Calculated results with some random noise added

At the approximate HSE06 level, the Sc_Hf-Sn_Hf pair in monoclinic HfO2 (remark: the host may rearrange around Sc_Hf(+1)) shows a binding energy at E_F = the host's own trapped hole's level of 0.03 eV.

According to approximate DFT-HSE06, the complex formed by vanadium replacing Si and P replacing Si in 4H-SiC has an E_b for E_F at midgap (isolated defects minus complex) of 0.18 eV.